Estimates, from a fitted model

Columns: ML-estimated Young's modulus E [GPa]; ML-estimated thermal conductivity [W/(m K)]
Ta0.22Nb0.24Cr0.486Fe0.054C = 416 14
Al4Ga2Mo = 182 22
MoC (molybdenum monocarbide) = 546 130
Cr0.8Ru0.2 = 261 15
RuSb3 = 144 4.7
Ni4N60 = 15.4 3.2
YRu2 = 120 14
LiSc4Mn4SbO16 = 195 2.9
P6/mmm Hf0.26Nb0.74B2 = 546 80
CTaV = 305 41
Ta0.5346Hf0.0054Co0.3Cd0.16 = 195 17
K2CoSF6 = 39.9 1.2
RhSi0.95Ge0.05 = 251 4.7
I4/mmm In0.99Ga0.01 = 15.9 76
Sc0.5Yb1.5Si2O7 = 195 3.9
CrN0.9603P0.0097 = 448 15
HfNbVFeCoC5 = 342 8.0
ScV2 = 68 15
ZrCuSb = 149 14
Fe6Ni16Si7 = 205 8
Al2Ni = 145 90
Ru0.8V0.2 = 377 31
Zr3Ni = 103 6.4
Y3ZrFe2H3C4 = 177 3.7
AlCo4Sb9Sn3 = 128 3.5
K2Sn2O5 = 101 4.2
Zr0.9Y0.1S1.926 = 63 4.0
Hf0.049Ta0.931Ti0.98V0.04C2 = 509 26
Y1.96Sc0.04Ti3Ge4 (P4_12_12, No. 92) = 163 5.6
TbHg2.75Au0.25 = 70 16
Mg2.99Zr0.01Sb2 = 40.2 1.6
V0.68Fe0.32 = 249 32